Machine-learning estimates, not calculations

RuAl(110) (Pm-3m)/PbTi<sub>3</sub>O<sub>7</sub>(100) (P2<sub>1</sub>/m) interface | ML-r²SCAN+rVV10 (remark: this method failed a lab check: work of separation) | work of separation 1.09 J/m2
TaN(10-11) (P-6m2)/PdCoO<sub>2</sub>(01-12) (R-3m) interface | ML-r²SCAN+rVV10 | work of separation 3.9 J/m2
YIr<sub>2</sub>(110) (Fd-3m)/SrN<sub>2</sub>O<sub>6</sub>(110) (Pa-3) interface | ML-r²SCAN+rVV10 (remark: this method failed a lab check: work of separation) | work of separation 1.72 J/m2
CuS<sub>2</sub>(100) (Pa-3)/C(100) (Fd-3m) interface | ML-r²SCAN+rVV10 (remark: this method failed a lab check: work of separation) | work of separation 2.74 J/m2
Co<sub>2</sub>FeAl(100) (Fm-3m)/Ca<sub>4</sub>Al<sub>6</sub>O<sub>13</sub>(100) (I-43m) interface | ML-r²SCAN+rVV10 (remark: this method failed a lab check: work of separation) | work of separation 1.19 J/m2
TiSe(10-10) (P6<sub>3</sub>/mmc)/ScS(100) (Fm-3m) interface | ML-r²SCAN+rVV10 | work of separation 0.44 J/m2
CuAl<sub>2</sub>(101) (I4/mcm)/AlTi<sub>4</sub>N<sub>3</sub>(0001) (P6<sub>3</sub>/mmc) interface | ML-r²SCAN+rVV10 | work of separation 3.92 J/m2
LaPb<sub>3</sub>(110) (Pm-3m)/FeCo(110) (Pm-3m) interface | ML-r²SCAN+rVV10 | work of separation 2.25 J/m2
CuAl(001) (C2/m)/NbO(100) (Pm-3m) interface | ML-r²SCAN+rVV10 | work of separation 2.91 J/m2
Co(0001)/Ta-terminated Ta<sub>2</sub>N(0001) (ε-Fe2N type) stack | ML-r²SCAN+rVV10 (remark: this method has passed no lab check, and failed one on pairs that react) | work of separation 5.68 J/m2
NaInS<sub>2</sub>(10-14) (R-3m)/InGaP<sub>2</sub>(001) (P-4m2) [zincblende (100)] interface | ML-r²SCAN+rVV10 | work of separation 0.84 J/m2
P63/mmc Tc(10-10) on R32 Ni3Se2(10-11) | ML-r²SCAN+rVV10 | work of separation 2.77 J/m2
P63/m Nb3Se4(11-20) on Pm-3m LaPb3(111) | ML-r²SCAN+rVV10 | work of separation 0.87 J/m2
KDyS<sub>2</sub>(0001) (R-3m)/RbLuSe<sub>2</sub>(11-20) (R-3m) interface | ML-r²SCAN+rVV10 | work of separation 0.4 J/m2
Ti<sub>2</sub>GaN(0001) (P6<sub>3</sub>/mmc)/SiTe<sub>2</sub>(10-10) (P-3m1) interface | ML-r²SCAN+rVV10 | work of separation 3.26 J/m2
ZrW<sub>2</sub>(110) (Fd-3m)/NbIr(110) (P4/mmm) interface | ML-r²SCAN+rVV10 | work of separation 5.21 J/m2
TiAl<sub>3</sub>(001) (I4/mmm)/Rh<sub>2</sub>O<sub>3</sub>(100) (Pbcn) interface | ML-r²SCAN+rVV10 (remark: this method failed a lab check: work of separation) | work of separation 4.29 J/m2
YbSi<sub>2</sub>(10-11) (P6/mmm)/Sr<sub>4</sub>As<sub>2</sub>O(101) (I4/mmm) interface | ML-r²SCAN+rVV10 (remark: this method failed a lab check: work of separation) | work of separation 0.9 J/m2
R-3m LaCuO2(01-12) on Fd-3m ZnGa2O4(100) | ML-r²SCAN+rVV10 | work of separation 1.63 J/m2
TiSi<sub>2</sub>(010) (Cmcm)/InF<sub>3</sub>(10-14) (R-3c) interface | ML-r²SCAN+rVV10 (remark: this method failed a lab check: work of separation) | work of separation 2.1 J/m2
CuAu<sub>3</sub>(110) (Pm-3m)/InP(100) (F-43m) interface | ML-r²SCAN+rVV10 (remark: this method failed a lab check: work of separation) | work of separation 2.28 J/m2
Cu(001)/RuB<sub>2</sub>(210) (ruthenium diboride type) stack | ML-r²SCAN+rVV10 (remark: this method has passed no lab check, and failed one on pairs that react) | work of separation 3.24 J/m2
YPt<sub>3</sub>(111) (Pm-3m)/GaF<sub>3</sub>(0001) (R-3c) interface | ML-r²SCAN+rVV10 (remark: this method failed a lab check: work of separation) | work of separation 2.68 J/m2
Fm-3m LaH2(111) on P4/n SrBr2(100) | ML-r²SCAN+rVV10 (remark: this method failed a lab check: work of separation) | work of separation 0.71 J/m2